Estimated by a model fitted to DFT

At the surrogate r2SCAN+rVV10 level, a film of Zr2Si(101) on HfRu(100) shows an interfacial work of separation of 4.91 J/m².
According to surrogate r2SCAN+rVV10, a film of TiAlN2(001) [rock salt (100)] on ZrSi(010) has an interfacial work of separation of 1.99 J/m².
According to surrogate r2SCAN+rVV10, a film of FeRh(100) on SnO2(100) (remark: this method failed a lab check: work of separation) has an interfacial work of separation of 2.97 J/m².
At the surrogate r2SCAN+rVV10 level, a film of Sm2O2S(01-11) on CsS(011) shows an interfacial work of separation of 0.32 J/m².
According to surrogate r2SCAN+rVV10, a film of BaNb4O6(001) on LiGa(110) has an interfacial work of separation of 1.29 J/m².
At the surrogate r2SCAN+rVV10 level, a film of Nb3B4(001) on Na2S(110) (remark: this method failed a lab check: work of separation) shows an interfacial work of separation of 1.12 J/m².
At the surrogate r2SCAN+rVV10 level, a film of Rh2P(110) on YSi(010) shows an interfacial work of separation of 3 J/m².
According to surrogate r2SCAN+rVV10, a film of In6S7(101) on Pr2O2S(0001) has an interfacial work of separation of 0.61 J/m².
According to surrogate r2SCAN+rVV10, Cmmm Nb5B6(010) on I4/mcm Ir3Si(001) has an interfacial work of separation of 5.53 J/m².
According to surrogate r2SCAN+rVV10, a film of Ga(001) on HfRu(110) has an interfacial work of separation of 3.01 J/m².
At the surrogate r2SCAN+rVV10 level, a film of Al(111) on Y5Ge3(0001) shows an interfacial work of separation of 1.93 J/m².
At the surrogate r2SCAN+rVV10 level, a film of BaNiO3(10-10) on GaSb(110) shows an interfacial work of separation of 0.3 J/m².
At the surrogate r2SCAN+rVV10 level, a film of Sn(100) on CaMoO4(112) (scheelite structure) (remark: this method failed a lab check: a work of adhesion's change between two substrates) shows an interfacial work of separation of 0.4 J/m².
At the surrogate r2SCAN+rVV10 level, a film of Pa(110) on VRh3(111) shows an interfacial work of separation of 4.84 J/m².
At the surrogate r2SCAN+rVV10 level, Pm-3m ScAl3(110) on Pm-3m YZn(110) shows an interfacial work of separation of 2.4 J/m².
According to surrogate r2SCAN+rVV10, Pnma ZrGe(001) on C2/c Ta2O5(110) (remark: this method failed a lab check: work of separation) has an interfacial work of separation of 1.2 J/m².
According to surrogate r2SCAN+rVV10, a film of Rh(111) on KNbO3(100) (remark: this method failed a lab check: work of separation) has an interfacial work of separation of 0.52 J/m².
According to surrogate r2SCAN+rVV10, a film of Sn(101) on Sr4P2O(001) (remark: this method failed a lab check: work of separation) has an interfacial work of separation of 1.02 J/m².